A machine-learned model estimated all of the following values to approximate the stated functional; they are not calculations or measurements. Some random noise has been added.

Our ML-predicted HSE06 estimate of the pair binding energy (neutral charge states, negative if unbound) for the 1NN complex of the Pt-on-Si substitution with a substitutional La atom in silicon is 1.7 eV.
What does ML-predicted HSE06 give for the neutral-interstitial binding energy of an extra Mn atom between lattice sites bound to the S4V complex in germanium? 2.20 eV.
With exchange and correlation described by ML-predicted HSE06, the attachment energy (one extra neutral interstitial joining a neutral cluster, positive if bound) for a complex of one vacancy and three Al on adjoining lattice sites in germanium with the Ta interstitial attached is about 2.6 eV.
The ML-predicted HSE06 data give the binding energy of the added interstitial for interstitial Cr added to a cluster of two Se substituted next to a vacancy in silicon (remark: all defects neutral) as about 2.1 eV.
